Neither calculated nor measured, every value below is a machine-learned model's estimate of what the named method would find. Some random noise has been added.

With ML-HSE06, the defect-pair binding energy for a pair of adjacent defects in SiGe, ordered as zinc blende (the real alloy is random) comprising Zn at a site normally held by Si and Pt at a site normally held by Si (remark: all defects neutral) is 0.6 eV.
For NiAl(110) deposited over S at 0.12 monolayer coverage on Y-ended aluminium diboride-type YB2(11-21) (remark: this method has passed no lab check, and failed one on pairs that react), the work of separation after relaxation at the ML-r2SCAN+rVV10 level of theory is 1.36 J/m2.
We report the ML-r2SCAN interfacial work of separation (both surfaces relaxed, impurity retained by the one that binds it more strongly) for an interface holding Mn at 3.1 atoms per nm² between CoAl(110) and γ-LiAlO2-type LiAlO2(100) (remark: not checked against measurements) as about 0.6 J/m².
The entry for the nearest-neighbour configuration of Au occupying one Si site and the La-on-Ge substitution in SiGe (F-43m) records the ML-HSE06 neutral-pair binding energy (positive when the pair is more stable than its separate neutral parts) as about 1.92 eV.
Going by ML-HSE06, the neutral complex binding energy for SiGe containing substitutional Ba on the Si site and a single Cr atom replacing Si as nearest neighbours should be 1.33 eV.
For Ru(0001) on baddeleyite-type HfO2(-111) with Cl at a dose of 4.6e14 cm^-2 trapped beneath the film (remark: not checked against measurements), the relaxed film-substrate work of separation expected from ML-r2SCAN is 0.2 J/m2.
For a system consisting of an extra Li atom between lattice sites with Sb substituting for Te as its nearest neighbour in zinc-blende CdTe, the ML-HSE06 neutral-pair binding energy is 1.20 eV.
With exchange and correlation described by ML-HSE06, the defect-defect binding energy for θ-Al2O3 containing one Zr atom in an interstitial position and an interstitial Na atom as nearest neighbours (remark: all defects neutral) is 0.38 eV.
With the ML-HSE06 functional, the cumulative binding energy for the vacancy-dopant cluster Ga3SV in silicon (remark: all defects neutral) works out to 6.49 eV.
This section concerns RuAl(110) in contact with YF3(001) (β-YF3 structure) across an interface containing an amount of F equivalent to 0.50 ML (remark: this method failed a lab check: a work of adhesion's change between two substrates), whose relaxed separation energy per unit area in ML-r2SCAN+rVV10 is 0.6 J/m².
The binding energy (neutral pair relative to its separate neutral parts, positive if bound) obtained with ML-HSE06 for a substitutional Al atom in the first coordination shell of substitutional Al on the Ge site in Ge (Fd-3m) is about -0.1 eV.
The value we adopt for the ML-HSE06 pair stabilization energy (energy saved by combining two neutral defects into a neutral complex) of a pair of adjacent defects in zinc-blende ZnSe comprising interstitial Mo and H at a site normally held by Se is 1.90 eV.
Applied to the O_i defect at the Ti3Au/Ge(110) interface (remark: an idealized interface), ML-r2SCAN gives the segregation energy as -1.15 eV.
The ML-HSE06 value of the defect-defect binding energy for one Nb atom in place of a host Ge atom in the first coordination shell of an extra O atom between lattice sites in Ge (remark: all defects neutral) is 1.8 eV.
